V/ZnO (000-1) interface | ML-r2SCAN | interface energy -2.80 J/m2
HfPt3/GaAs (001) interface | ML-r2SCAN | interface energy 1.14 J/m2
YPt2/ZnTe (110) interface | ML-r2SCAN | interface energy 0.31 J/m2
ScGe/GaP (001) interface | ML-r2SCAN | interface energy -0.25 J/m2
ZrCo2/3C-SiC (001) interface | ML-r2SCAN | interface energy 1.72 J/m2
PdZn on β-Ga2O3(001) | ML-r2SCAN | interface energy 1.65 J/m2
ZrZn/O-terminated diamond (110) interface | ML-r2SCAN | interface energy -3.89 J/m2
LaOs2/diamond (110) interface | ML-r2SCAN | interface energy 3.54 J/m2
Pd3Sn/3C-SiC (001) interface | ML-r2SCAN | interface energy 1.13 J/m2
TaNi2 on BAs(001) | ML-r2SCAN | interface energy 1.20 J/m2
Pd3Sn on β-Ga2O3(001) | ML-r2SCAN | interface energy 1.71 J/m2
Hf2Pd/ZnS (001) interface | ML-r2SCAN | interface energy -0.11 J/m2
Sb on GaAs(110) | ML-r2SCAN | interface energy 0.61 J/m2
SrGe/AlGaN2 (10-10) interface | ML-r2SCAN | interface energy 1.19 J/m2
TaB on CdS(10-10) | ML-r2SCAN | interface energy 1.53 J/m2
VRh/Si (001) interface, with Be segregated at the interface | ML-r2SCAN | interface energy -0.26 J/m2